PdSiZr(010) (space group Pnma) was studied in ML-r²SCAN, where its tensile surface stress averaged over directions equals 1.13 N/m.
Within ML-r²SCAN, FeMnSb(111) (space group P4/nmm) is found to have a tensile surface stress averaged over directions of 0.53 N/m.
O₃Sb₄Se₃(101̄) (space group P2₁/m) was studied in ML-r²SCAN+rVV10, where its tensile surface stress averaged over directions equals 0.02 N/m.
GaInMg₂(001) (space group P4/mmm) was studied in ML-r²SCAN, where its tensile surface stress averaged over directions equals 0.61 N/m.
Al₂O₄Sr(130) (space group Cmcm) was studied in ML-r²SCAN, where its tensile surface stress averaged over directions equals 2.87 N/m.
CoNa₄O₃(010) (space group Cc) was studied in ML-r²SCAN, where its tensile surface stress averaged over directions equals 0.25 N/m.
CaO₅SiV(001) (space group C2/c) was studied in ML-r²SCAN+U, where its tensile surface stress averaged over directions equals 0.75 N/m.
The (0001) surface of Ti8CBi4 (space group R-3m) was studied in ML-r²SCAN, where its tensile surface stress averaged over directions equals 1.40 N/m.
S₃V(001) (space group C2/m) was studied in ML-r²SCAN+rVV10, where its tensile surface stress averaged over directions equals 0.08 N/m.
CdH₇KZr(110) (space group Cmcm) was studied in ML-r²SCAN, where its tensile surface stress averaged over directions equals 0.11 N/m.
Ca₇Cu₂O₉(101̄) (space group P1̄) was studied in ML-r²SCAN, where its tensile surface stress averaged over directions equals 2.42 N/m.
Within ML-r²SCAN, Mn₁₂NRh₄(001) (space group P2/m) is found to have a tensile surface stress averaged over directions of 1.03 N/m.
The (10-1) surface of La4SnO7 (space group C2/m) was studied in ML-r²SCAN, where its tensile surface stress averaged over directions equals 0.88 N/m.
Within ML-r²SCAN, Co₄Fe₈Y(100) (space group Pnma) is found to have a tensile surface stress averaged over directions of 1.28 N/m.
Fe₃NTi₅(101̄0) (space group P6₃/mcm) was studied in ML-r²SCAN, where its tensile surface stress averaged over directions equals 1.41 N/m.
Within ML-r²SCAN, Co₂ScSi₂Y(001) (space group Pnma) is found to have a tensile surface stress averaged over directions of 1.38 N/m.